Surrogate-model predictions

Calculations on the monoclinic YTaO<sub>4</sub> (001)/cubic RuSi (100) interface with estimated r2SCAN+rVV10 yield a work of separation of 1.28 J/m². With estimated r2SCAN+rVV10, we obtain for F-43m GaP(110) on Pm-3m KZnF3(100) a work of separation of 0.97 J/m². With estimated r2SCAN+rVV10, we obtain for Im-3m W(111) on Pnma Ni2Si(100) a work of separation of 5.44 J/m². With estimated r2SCAN+rVV10, we obtain for the cubic Sc<sub>3</sub>InN (100)/trigonal PtSe<sub>2</sub> (0001) interface a work of separation of 1.95 J/m². Calculations on the body-centered cubic Ra (110)/t-ZrO<sub>2</sub> (001) interface with estimated r2SCAN+rVV10 (remark: this method failed a lab check: work of separation) yield a work of separation of 0.94 J/m². Calculations on Fd-3m LaRu2(110) on P-43m Cu3NbSe4(110) with estimated r2SCAN+rVV10 (remark: this method failed a lab check: work of separation) yield a work of separation of 2.37 J/m². Calculations on the cubic Laves phase ScNi<sub>2</sub> (111)/hexagonal close-packed Lu (10-11) interface with estimated r2SCAN+rVV10 yield a work of separation of 3.9 J/m². With estimated r2SCAN+rVV10, we obtain for P63/mmc V2GaC(0001) on Fm-3m Pt(111) a work of separation of 7.25 J/m². With estimated r2SCAN+rVV10, we obtain for P-6m2 NbN(10-10) on P-6m2 WN(10-10) a work of separation of 2.85 J/m². Calculations on the orthorhombic MgB<sub>4</sub> (001)/hexagonal SrCuAs (10-10) interface with estimated r2SCAN+rVV10 yield a work of separation of 1.35 J/m². With estimated r2SCAN+rVV10, we obtain for P63/mmc Nd(0001) on Pm-3n Nb3Au(111) a work of separation of 3.02 J/m². Calculations on the tetragonal ZnGeAs<sub>2</sub> (100)/orthorhombic InS (100) interface with estimated r2SCAN+rVV10 yield a work of separation of 0.32 J/m². Calculations on the orthorhombic Nb<sub>5</sub>B<sub>6</sub> (010)/orthorhombic CoB (001) interface with estimated r2SCAN+rVV10 yield a work of separation of 4.93 J/m². Calculations on the B35 CoSn (10-10)/orthorhombic perovskite NaMgF<sub>3</sub> (010) interface with estimated r2SCAN+rVV10 (remark: this method failed a lab check: work of separation) yield a work of separation of 0.76 J/m². With estimated r2SCAN+rVV10, we obtain for the orthorhombic Nb<sub>5</sub>B<sub>6</sub> (010)/β-Co (110) interface a work of separation of 4.21 J/m². With estimated r2SCAN+rVV10, we obtain for the cubic HfN (100)/cubic Ge (100) interface (remark: this method failed a lab check: work of separation) a work of separation of 1.89 J/m².